Estimates, from a fitted model

# ML-estimated enthalpy of formation [eV/atom]; ML-estimated polycrystalline Young's modulus [GPa]; ML-estimated Debye θ [K]; ML-estimated melting temperature T_m [K]
Be17Nb2 = -0.20 323 944 2100
Er2Ba2C2 = -0.31 45.9 179 1600
Sr2FeF7 = -3.57 72 354 1200
VCo1.77La0.23 = -0.16 179 370 1500
CsK4CoW2O10 = -2.15 46.4 246 1200
Lu5Al3 = -0.43 97 236 1500
SrS4O13 = -1.69 30.8 292 550
Tl2Ag3BrO7 = -0.41 38.1 177 870
K4Li2O3 = -1.52 41.0 337 1000
Cs2CCl6 = -1.39 10.3 124 590
Gd4Se3P2 = -1.97 86 251 2000
CeC (cerium monocarbide) = -0.47 103 286 2100
RbNaH2 [Fddd] = -0.26 26.0 271 720
IrClO = -0.64 74 212 1100
EuBi = -1.06 48.6 147 1500
TbFO = -4.21 181 405 2400